Estimated by a model fitted to DFT

Task: estimate the estimated r2SCAN+rVV10 result for Ge2ON2 (110) deposited on BiAlO3 (11-20).
Answer: work of separation 2.13 J m-2

Q: What does estimated r2SCAN+rVV10 give for SrCl2 (110) deposited on ferroelectric orthorhombic HfO2 (110)?
A: The work of separation is 1.48 J m-2.

Task: estimate the estimated r2SCAN+rVV10 result for MgAg (110) deposited on BeSe (110) (remark: this method failed a lab check: work of separation).
Answer: work of separation 0.52 J m-2

Task: estimate the estimated r2SCAN+rVV10 result for TiAl-terminated Ti3AlN (111) covered by Zn (0001) (remark: this method has passed no lab check, and failed one on pairs that react).
Answer: work of separation 2.78 J m-2